formula  space group  functional  elastic constant C12 [GPa]
Nb2Ga3BiO11  Cc  ML-r2SCAN+rVV10  112
Al4ZnSiPd9Pt2  P-42m  ML-DFT (r2SCAN)  147
Ba2CaAl2As4  C2/m  ML-r2SCAN+rVV10  25
Ca3Y3In14Ag4  R-3m  ML-DFT (r2SCAN)  41
BaMg6Sn3Ge2  Cmmm  ML-DFT (r2SCAN)  23
CaBe13  Fm-3c  ML-DFT (r2SCAN)  14
MgPt6Si4  P-6m2  ML-DFT (r2SCAN)  177
Fe6Te2P  P-62m  ML-DFT (r2SCAN)  70